A fitted model's guesses for possibly hypothetical materials (not calculations)

compound, space group, method, E_f [eV per atom]
BaSb2As, C2/m, ML-r2SCAN+rVV10, -0.69
AlSnTaO6, Pbcn, ML-r2SCAN+rVV10, -2.81